Surrogate-model predictions

Cu on Hf's site next to Mn on Hf's site in polar orthorhombic HfO2 was studied in ML-HSE06, where its binding energy (positive if they attract) (Cu_Hf(-2) + Mn_Hf(0) → Cu_Hf–Mn_Hf(-2)) equals 0.5 eV. Within estimated HSE06, Lu on Ga's site next to interstitial H in wurtzite GaN in P63mc (remark: shallow levels aren't counted) is found to have a +1/-1 level below the conduction band minimum of 0.4 eV. Within ML-estimated HSE06, a complex of N at a Si site and a Co_i interstitial in diamond cubic Si is found to have a binding energy (positive if they attract) (N_Si(-1) + Co_i(+1) → N_Si–Co_i(0)) of 1.57 eV. Within ML-estimated HSE06, substitutional B on the Si sublattice next to Ca substituting for Si in β-Si3N4 (remark: shallow levels aren't counted) is found to have a 0/-1 charge-state transition energy above the VBM of 1.16 eV. Within estimated HSE06, Ti substituting for Hf in the first coordination shell of Mo substituting for Hf in hafnon, HfSiO4 (remark: shallow levels aren't counted) is found to have a transition level above valence band (+1/0) of 3.16 eV. Within ML-r2SCAN, diffusing Ta interstitials in the 0 charge state in WS2 in P63/mmc (bulk 2H) is found to have a long-range migration barrier of 1.61 eV. Within estimated HSE06, a nearest-neighbor pair of an extra, interstitial Cr atom and Al on the Zr site in baddeleyite (ZrO2) is found to have a binding energy (positive if they attract) (Fermi level at mid-gap) of 1.36 eV. The 1NN complex of one Bi atom in place of a host Si atom with one P atom in place of a host Si atom in 4H-SiC was studied in ML-predicted HSE06 (remark: shallow levels aren't counted), where its CBM-referenced depth of ε(+2/0) equals 1.19 eV. Se_O + V_O complex, q = +2 in LiTaO3 in R3c (rhombohedral) was studied in estimated r2SCAN, where its migration barrier equals 2.4 eV. Within ML-predicted HSE06, a complex of Mo replacing an In atom and a Sr atom occupying an In site in bixbyite In2O3 is found to have a binding energy, neutral complex from neutral partners of 2.66 eV. Within estimated r2SCAN, Fe_int [+3] in wurtzite ZnO is found to have an energy barrier for diffusion (excluding formation) of 0.86 eV. A nearest-neighbor pair of an extra, interstitial Be atom and substitutional As on the C sublattice in diamond was studied in ML-HSE06, where its binding energy with the Fermi level at the valence band's top equals -1.21 eV.